Learned estimates of DFT results for real and hypothetical materials

compound; space group; method; static dielectric constant
As1 Co2 I1 O4; P-1, #2; ML-r2SCAN+U and HSE06; 8
Ba1 La4 Ni1 O8; P1, #1; ML-r2SCAN+U and HSE06; 30
RbMnHP3O10; C2/c; ML-r2SCAN+U, with HSE06's ε∞; 6.4
Bi2 Co1 O6 Pd1; P21/c, #14; ML-r2SCAN+U and HSE06; 39
SrRa2(PO4)2; P-3; ML-r²SCAN; 11
Ba1 La2 Mg1 S5; I4/mcm, #140; ML-r2SCAN and PBEsol+U; 21
Cd2 O7 Ta2; C2/m, #12; ML-HSE; 11
Bi1 Ir1 O6 Sr2; R-3, #148; ML-PBEsol+U; 50
Al6 As1 Cu2 Mo3 O25 P1; P-1, #2; ML-r²SCAN; 12
SrSiAg2Ge3SeS9; P1; ML-r²SCAN; 12
La3 O14 Ta2 Y3; C2/c, #15; ML-r²SCAN; 26
Ca2GeSO2; P-1; ML-r2SCAN+U and HSE06; 13